Crystal; Symmetry; Method; Result
orthorhombic Rb3KCl4; Cmmm, no. 65; ML-r²SCAN+rVV10; estimated band gap with spin-orbit coupling 5.44 eV
tetragonal NiNbPt6; P4/mmm, no. 123; ML-r²SCAN; absorption of a small sphere in water (400 to 700 nm) 8.29 μm²/μm³
Sc3Ni2CuRh3; Cm; ML-r²SCAN; reflectance (dip in reflectance) 50.6 %
tetragonal Ta2Nb5Al; I4/mmm, no. 139; ML-r²SCAN; permittivity at 633 nm (ε1) -9.6
orthorhombic Sc3Pd4Ge2Si2; Immm, no. 71; ML-r²SCAN; interband ε2 (3 eV) 15.0
tetragonal Ba2Zn4In3Ge; P-4m2, no. 115; ML-r²SCAN; bulk over shear modulus 2.33
triclinic Mg3Cd4Hg2Te9; P-1, no. 2; ML-r²SCAN; Young's modulus 34.2 GPa
tetragonal Zn2RhGe8; P4/mmm, no. 123; ML-r²SCAN; bulk over shear modulus 3.46
La2Pt4MgSi3; P-6m2; ML-r²SCAN; interband ε2 (1 eV) 30.2
orthorhombic Mo2Ru2CuAl2B2; Cmmm, no. 65; ML-r²SCAN; size of the spin polarisation at Fermi level 1.8 %
BaLa2S4; Pnma; ML-PBE0; density 4.56 g/cm³
monoclinic Ca2GaZn3Ge4; P2/c, no. 13; ML-r²SCAN; interband ε2 (3 eV) 22.7
monoclinic Ba3GaGe3Sb3Au; Pm, no. 6; ML-r²SCAN; interband ε2 (1 eV) 16.2
tetragonal Ca2Ga4In3Al; P-4m2, no. 115; ML-r²SCAN; sunlight absorbed by an opaque piece 37.9 %
La2PdAu; P21/m; ML-r²SCAN; formation energy with spin-orbit coupling -0.85 eV/atom
tetragonal LuNbO4; I4_1/a, no. 88; ML-r²SCAN; electron Frohlich coupling 4.8